Surrogate-model predictions

Compound, Symmetry, System, Theory, Result
tetragonal SrTiO3, I4/mcm, Ga_Sr-Na_Ti pair, ML-predicted HSE06, complex binding energy with E_F at mid-gap 0.47 eV
rock-salt MgO, -, boron substituting for magnesium next to lutetium substituting for magnesium, estimated HSE06, binding energy associated with B_Mg(-1) + Lu_Mg(0) → B_Mg–Lu_Mg(-1) 1.68 eV
ZnO, P63mc, "migration of interstitial Se, wurtzite, charge +6", estimated HSE06, migration barrier 2.39 eV
disilicon dinitride oxide, "Cmc2_1, orthorhombic", defect pair of a vanadium interstitial defect and a Na interstitial defect, surrogate HSE06, association energy (energy cost of separating the pair) for Na_i (q = +1) + vanadium_i (q = +2) -> (Na_i–vanadium_i) (q = +3) -1.03 eV